# Neural-network predictions for real and hypothetical materials

Task: estimate the ML-GGA-PBEsol result for SrCa2P6Ru6 (space group P21/c).
Answer: ρ(300 K) 56 μΩ-cm

Q: What does ML-r2SCAN meta-GGA give for Mn5P4(001) (space group I4/m)?
A: The work function Φ is 4.8 eV.